Estimates from a network trained on simulations for real and hypothetical materials (not calculations)

a-SiTeSe (atomic ratio Si:Te:Se = 15:29:56) | an ML model of a learned potential | dens. 4.22 g cm⁻³
amorphous Si21S79 | an ML model of a learned potential | dens. 1.79 g cm⁻³
a-Si₁₃.₁Mg₁₂Y₇.₇Ti₅.₈O₆₁.₄ | an ML model of a learned potential | dens. 3.46 g cm⁻³
amorphous Ga6Si5Sb73Se16 | an ML model of a learned potential | dens. 5.62 g cm⁻³
a-Si–Y–O–N (25.8 at.% Si, 10 at.% Y, 59 at.% O and 5.1 at.% N) | an ML model of a learned potential | dens. 3.14 g cm⁻³
amorphous Sr50Sb38Y12 oxide | an ML model of a learned potential | dens. 4.53 g cm⁻³
a-AsS (atomic ratio As:S = 24:76) | an ML model of a learned potential | dens. 2.56 g cm⁻³
SiO$_2$–BaO–TiO$_2$ glass (76 mol% SiO$_2$, 14 mol% BaO, 10 mol% TiO$_2$) | an ML model of a learned potential | dens. 2.73 g cm⁻³